# Values estimated by a neural network for materials that may not exist

According to ML-DFT (r2SCAN), InSn2ON3 in P-42m has an effective mass of a hole (m*h) of 1.30 m0.
According to ML-DFT (r2SCAN), FeScInS3 in No. 63 has an effective mass of a hole (m*h) of 1.46 m0.
According to ML-DFT (r2SCAN), BaLa2CdO5 in No. 82 has an effective mass of a hole (m*h) of 1.86 m0.
According to ML-HSE06 with spin-orbit coupling where it matters, averaged at 300 K, over all directions, Ga3Al2N5 in No. 51 has a ⟨mh*⟩ (HSE06) of 1.28 m0.
At the ML-DFT (r2SCAN) level, Mg5Be3Cd2Ge6As20 in No. 82 shows an effective mass of a hole (m*h) of 0.67 m0.
At the ML-r2SCAN+U level, ZrMnTc3Pd3F24 in No. 15 shows an effective mass of a hole (m*h) of 15.7 m0.
According to ML-DFT (r2SCAN), Na2PdSnSe4 in No. 2 has an effective mass of a hole (m*h) of 1.64 m0.
According to ML-DFT (r2SCAN), KCd12Si4O18(SeO4)2F in No. 166 has an effective mass of a hole (m*h) of 4.8 m0.
According to ML-DFT (r2SCAN), TaFeRuAl in No. 216 has an effective mass of a hole (m*h) of 0.43 m0.
According to ML-DFT (r2SCAN), SnTaO2N in No. 2 has an effective mass of a hole (m*h) of 0.97 m0.
At the ML-r2SCAN+rVV10 level, FrAgCu2Cl4 in I222 shows an effective mass of a hole (m*h) of 1.91 m0.
At the ML-r2SCAN+U level, FeCoMo2Pb4O12 in C2/m shows an effective mass of a hole (m*h) of 2.36 m0.
According to ML-r2SCAN+rVV10, Cs9K6Sn6Pt4Br35 in No. 31 has an effective mass of a hole (m*h) of 2.43 m0.
At the ML-r2SCAN, without spin-orbit coupling, averaged at 300 K, over all directions level, Ti2Si4Sn3O18 in No. 61 shows a mean hole effective mass mh* of 4.5 m0.
According to ML-r2SCAN+rVV10, Rb4AgAuAs2 in No. 12 has an effective mass of a hole (m*h) of 2.57 m0.
At the ML-r2SCAN+U level, K2FeSi3O9 in No. 2 shows an effective mass of a hole (m*h) of 7.7 m0.